Surrogate-model predictions for materials that may not exist (not calculations).

monoclinic Ru₂Sn₃Ni₂₁Cu₉La (Cm, No. 8)
functional: ML-DFT (r2SCAN)
density: 9.4 g/cm³